Estimates, from a fitted model

Table. ML-estimated Debye θ [kelvin].
Fe6Mo6N is 443
MnZn10In8Rh18 is 321
BaAl7Cr5 is 426
La2P5Pd14 is 247
LiWO3 is 480
RbAlSi is 293
CdMo6P4 (P-6m2, no. 187) is 412
TbCoGe3 (I4mm, no. 107) is 326
In0.05Fe0.95 is 422
S2CaCr4 is 411
MnCuBi is 193
NdCu2Ga2 is 307
GePd2Au2 is 200
LaSn3I is 175
BaMg2S3 is 347
Tb2Ni1.75Mg0.03In is 255